Estimates, from a fitted model

For each compound: ML-estimated band-gap energy [eV]; ML-estimated atomic volume [Å³]
AgIn0.8Ga0.2Te2 | 1.05 32.1
Cs4Li3Bi9S17 | 1.09 27.5
AgAl0.05Ga0.95GeS4 | 2.92 22.0
Mn0.9Mg0.1O2 | 1.24 10.05
MgNb2V2O11 | 2.40 13.60
Ge0.3Sn0.7Bi2Te4 | 0.19 32.2
PtSeO3 | 2.63 14.75
Mg3AsS4Cl (P6_3mc, hexagonal) | 3.10 21.5
Cd2SnSe4 | 1.51 28.2
SnSeTe (P-3m1, trigonal) | 0.62 28.7
Ta0.5Hf0.5N0.8O1.2 | 2.24 11.57
Sc0.84Al0.16N | 1.62 10.88
CeTeF (P4/nmm) | 1.63 23.4
Si2S3 (P-31c, trigonal) | 3.22 22.3
Eu0.97Ca0.03Mn2Sb2 (P-3m1, trigonal) | 0.50 27.9
CdCe(PS4)2 | 2.59 23.6
ZnTe0.8S0.2 | 2.22 26.2
Nd3SiAg3Se8 | 1.80 24.1
Ag0.9Na0.1InTe2Se6 | 1.36 27.4
Ba3BPSe7 | 2.21 28.8
Cu0.32Bi1.8As0.2Se3 | 0.68 27.4
K2MgSnS4 | 3.04 26.0
Ba7TiNi2Pb2O15 | 1.93 15.84
CuGa0.12Al0.88O2 | 3.33 10.32